Estimated by a model fitted to DFT

At the ML-estimated DFT-HSE06 level, a vanadium interstitial defect paired with Nb at the Y position in cubic Y2O3 (#206) shows an association energy (isolated defects minus complex) for neutral defects of 0.89 eV.

According to ML-estimated DFT-HSE06, Sc on Zn's site next to Sr on Zn's site in wurtzite ZnO (P63mc) has an association energy (isolated defects minus complex) for neutral defects of 0.06 eV.

At the estimated DFT-HSE06 level, Mo on Ti's site next to interstitial Mn in tetragonal SrTiO3 (I4/mcm) shows an association energy (isolated defects minus complex) for (Mo_Ti-Mn_i)⁺³ formed from Mo_Ti⁺² + Mn_i⁺¹ of 0.09 eV.

According to ML-estimated DFT-HSE06, a Ta–Mg defect pair (Ta_Ge–Mg_Ge) in hexagonal GeO2 has an association energy (isolated defects minus complex) for EF = Ev + Eg/2 of 1.72 eV.

At the estimated DFT-HSE06 level, a vacancy–Sc defect pair (V_Si–Sc_Si) in quartz (SiO2) (#154) shows an association energy (isolated defects minus complex) for neutral defects of 2.88 eV.

At the ML-predicted DFT-HSE06 level, a Co–Ge defect pair (Co_i–Ge_La) in hexagonal La2O3 (#164) shows an association energy (isolated defects minus complex) for neutral defects of 2.29 eV.

At the ML-predicted DFT-HSE06 level, a Zn–Mo defect pair (Zn_Zr–Mo_Zr) in baddeleyite (ZrO2) shows an association energy (isolated defects minus complex) for (Mo_Zr-Zn_Zr)⁺² formed from Mo_Zr⁺² + Zn_Zr⁰ of 0.38 eV.

According to estimated DFT-HSE06, Cd on Ga's site next to Sc on Zn's site in InGaZnO4 (P2/m) (an ordered alloy) has an association energy (isolated defects minus complex) for neutral defects of 2.8 eV.

At the estimated DFT-HSE06 level, Ag on Ga's site next to Re on Ga's site in zinc-blende GaAs (F-43m) shows an association energy (isolated defects minus complex) for neutral defects of 1.26 eV.

According to surrogate DFT-HSE06, Mg on Hf's site next to Na on Hf's site in HfO2 (Pca21) has an association energy (isolated defects minus complex) for (Mg_Hf-Na_Hf)⁰ formed from Mg_Hf⁰ + Na_Hf⁰ of 1.44 eV.

According to surrogate DFT-HSE06, a Na–Cu defect pair (Na_i–Cu_i) in Si has an association energy (isolated defects minus complex) for (Cu_i-Na_i)⁺¹ formed from Cu_i⁰ + Na_i⁺¹ of 0.18 eV.

At the ML-predicted DFT-HSE06 level, a W–C defect pair (W_Al–C_Al) in sapphire (Al2O3) shows an association energy (isolated defects minus complex) for (C_Al-W_Al)⁻⁴ formed from C_Al⁻³ + W_Al⁻¹ of 2.35 eV.

According to surrogate DFT-HSE06, As on N's site next to As on N's site in wurtzite AlN (P63mc) has an association energy (isolated defects minus complex) for (As_N-As_N)⁰ formed from As_N⁰ + As_N⁰ of 0.03 eV.

At the ML-predicted DFT-HSE06 level, a Ni–Li defect pair (Ni_i–Li_i) in C (#227) shows an association energy (isolated defects minus complex) for (Li_i-Ni_i)⁰ formed from Li_i⁰ + Ni_i⁰ of 2.31 eV.

At the ML-DFT-HSE06 level, a N–As defect pair (N_i–As_Ga) in GaP shows an association energy (isolated defects minus complex) for (As_Ga-N_i)⁰ formed from As_Ga⁺¹ + N_i⁻¹ of 0.93 eV.

At the ML-estimated DFT-HSE06 level, a F–Te defect pair (F_i–Te_N) in GaN shows an association energy (isolated defects minus complex) for (Te_N-F_i)⁺² formed from Te_N⁺¹ + F_i⁺¹ of 0.83 eV.

At the ML-DFT-HSE06 level, a Li–Bi defect pair (Li_i–Bi_Si) in zinc blende Si0.5Ge0.5 (#216) (ordered alloy) shows an association energy (isolated defects minus complex) for (Bi_Si-Li_i)⁺² formed from Bi_Si⁺¹ + Li_i⁺¹ of -0.19 eV.

According to ML-DFT-HSE06, a F–Sn defect pair (F_i–Sn_W) in 2H-WSe2 (#194) has an association energy (isolated defects minus complex) for (Sn_W-F_i)⁻² formed from Sn_W⁻¹ + F_i⁻¹ of -0.33 eV.

According to ML-estimated DFT-HSE06, a N–vacancy defect pair (N_i–V_O) in β-Ga2O3 has an association energy (isolated defects minus complex) for (V_O-N_i)⁺¹ formed from V_O⁺² + N_i⁻¹ of 2.86 eV.

At the ML-DFT-HSE06 level, an O–In defect pair (O_C–In_C) in 3C-SiC shows an association energy (isolated defects minus complex) for (In_C-O_C)⁺³ formed from In_C⁺¹ + O_C⁺² of 0.03 eV.

At the ML-DFT-HSE06 level, a F–F defect pair (F_i–F_i) in ordered Hf0.5Zr0.5O2 (#7) (ordered alloy) shows an association energy (isolated defects minus complex) for (F_i-F_i)⁰ formed from F_i⁰ + F_i⁰ of 1.13 eV.

At the estimated DFT-HSE06 level, a Mn–Ti defect pair (Mn_i–Ti_Mg) in MgO shows an association energy (isolated defects minus complex) for (Ti_Mg-Mn_i)⁺² formed from Ti_Mg⁺¹ + Mn_i⁺¹ of 0.06 eV.

According to ML-DFT-HSE06, a Ti–Sn defect pair (Ti_Mo–Sn_Mo) in 2H-MoS2 has an association energy (isolated defects minus complex) for (Sn_Mo-Ti_Mo)⁻³ formed from Sn_Mo⁻¹ + Ti_Mo⁻² of -0.68 eV.

According to estimated DFT-HSE06, In on Zn's site next to Ta on Zn's site in zinc-blende ZnSe (F-43m) has an association energy (isolated defects minus complex) for n-type limit, EF = Ec of 0.45 eV.